Estimated by a model fitted to DFT

## Si, defect pair of Li in an interstitial position and Li in an interstitial position
estimated HSE06 results
remark: shallow levels aren't counted
(2+/0) defect level below the bottom of the conduction band: 0.18 eV